Predictions of a model fitted to DFT for known or invented materials (not first-principles results)

| compound | space group | functional | hole mass (along c) [m_e] |
|---|---|---|---|
| BaCuBiS3 | Cmcm, #63 | ML-r²SCAN | 2.6 |
| YBi7S12 | P21/m, #11 | ML-r2SCAN+rVV10 | 1.1 |
| Al(C2N3)(CN2) | P3m1, #156 | ML-r2SCAN+rVV10 | 6 |
| MgNiCl4 | Cm, #8 | ML-r2SCAN+U+rVV10 | 4 |
| CaTiO3 (calcium titanate) | P21/c, #14 | ML-r²SCAN | 5 |
| CdSn2H3Cl3 | C2/m, #12 | ML-r2SCAN+rVV10 | 1.0 |
| TbBi2O4F | Cm, #8 | ML-r²SCAN | 1.6 |
| FrNaIrF6 | Pbcn | ML-r²SCAN | 21 |
| BiCu(TeO3)2Cl | P21/c | ML-r²SCAN | 9 |
| CdMnTl2Cl6 | R-3 | ML-r2SCAN+U+rVV10 | 2.2 |
| CsAlH2 | Cmcm, #63 | ML-r²SCAN | 0.18 |
| Ba6Mg2Sb2Te5 | R-3m, #166 | ML-r2SCAN+rVV10 | 2.3 |
| Cs2MnCdBr6 | I4/mmm, #139 | ML-r2SCAN+U+rVV10 | 1.1 |
| Rb2Ni3Ge3Cl5O9 | I4mm, #107 | ML-r2SCAN+U+rVV10 | 8 |
| NaErSe2 | R-3m, #166 | ML-r²SCAN | 2.1 |
| NaIrH5 | Pna21, #33 | ML-r²SCAN | 1.2 |
| KLaS2 (potassium lanthanum sulfide) | R-3m, #166 | ML-r2SCAN+rVV10 | 4 |
| Ni3GeO8 | R-3m, #166 | ML-r²SCAN | 6 |
| NaBa2PaS5 | Immm | ML-r2SCAN+rVV10 | 3 |
| Np4H5N5O4 | Pc, #7 | ML-r2SCAN+rVV10 | 9 |
| V2Ga2TeO10 | I-4, #82 | ML-r²SCAN | 8 |
| CeY2P2S2O16 | P-3m1, #164 | ML-r2SCAN+rVV10 | 9 |
| Ba3Te2S | P-3m1 | ML-r2SCAN+rVV10 | 1.2 |
| NaNdS2 | R-3m, #166 | ML-r2SCAN+rVV10 | 1.2 |